# Machine-learning estimates for materials that may not exist

ML-r2SCAN+rVV10 run on α-Pt2Si (100) on cubic SrS (100) finished: closest atomic contact across the interface = 2.45 Å
ML-r2SCAN+rVV10 run on cubic NaCl (100) on cubic AlSb (110) finished: closest atomic contact across the interface = 2.38 Å
ML-r2SCAN+rVV10 run on cubic TiW (110) [bcc (110)] on hexagonal WSe2 (0001) finished: closest atomic contact across the interface = 2.55 Å
ML-r2SCAN+rVV10 run on TiSi2 (010) [Cmcm] on orthorhombic CaSc2O4 (001) finished: closest atomic contact across the interface = 1.91 Å
ML-r2SCAN+rVV10 run on Fm-3m Ag(111) on Cmcm NbBi(010) finished: closest atomic contact across the interface = 2.82 Å
ML-r2SCAN+rVV10 run on orthorhombic Sc2S3 (001) on tetragonal CuAl2 (110) finished: closest atomic contact across the interface = 2.33 Å
ML-r2SCAN+rVV10 run on tetragonal Cu2CdSiTe4 (110) on cubic CuI (110) finished: closest atomic contact across the interface = 2.44 Å
ML-r2SCAN+rVV10 run on tetragonal TiSb2 (101) on face-centered cubic Ag (111) finished: closest atomic contact across the interface = 2.65 Å